All values below are estimates from a machine-learned model of what the named method would give, not calculations or measurements. Some random noise has been added.

Going by ML-predicted HSE06, the pair binding strength (energy by which the neutral pair lies below its separate neutral constituents) for the nearest-neighbour configuration of the Ag_i defect and an extra Ti atom between lattice sites in zinc-blende InP should be about 0.92 eV.
For a system consisting of the dopant-decorated vacancy In2Zn2V in silicon, the ML-predicted HSE06 total association energy (energy released when the vacancy and all dopants come together, all species neutral) is about 6.65 eV.
For the Sc interstitial at the interface between CaAl2 and Si(111) (remark: an idealized interface), we find the ML-predicted r2SCAN best-site segregation energy (interface minus semiconductor interior) to be -0.2 eV.
For the nearest-neighbour configuration of the Pt interstitial and the Se-on-As substitution in In0.5Ga0.5As, with In and Ga in alternate (001) planes (the real alloy is mostly random), the neutral-pair binding energy (positive when the pair is more stable than its separate neutral parts) expected from ML-predicted HSE06 is 0.54 eV.
In ML-predicted HSE06, the pairing energy (isolated neutral defects minus neutral pair, positive if bound) associated with Ca at a site normally held by Si directly beside a single Co interstitial in Si is 2.3 eV.
We report the ML-predicted HSE06 neutral binding energy (referenced to the two isolated neutral defects, positive if pairing is favoured) for a complex of the Ge monovacancy and vanadium at a site normally held by Ge at nearest-neighbour separation in SiGe (F-43m) as 2.2 eV.
With the ML-predicted r2SCAN+rVV10 functional, the relaxed separation energy per unit area for the Ir(111)-on-orthorhombic perovskite-type CaSnO3(001) interface carrying H at a dose of 5.6e14 cm^-2 (remark: this method failed a lab check: a work of adhesion's change between two substrates) works out to about 1.4 J/m².
The value we adopt for the ML-predicted HSE06 pair stabilization energy (energy saved by combining two neutral defects into a neutral complex) of a single Si atom replacing O and the Ti interstitial in adjacent positions in the Cu2O (Pn-3m) lattice is 1.79 eV.
For the Pt_i defect at the junction of ScB12 and Si(001) (remark: an idealized interface), the segregation energy (best interface site versus semiconductor bulk, negative values favour pile-up) expected from ML-predicted r2SCAN is about -1.8 eV.
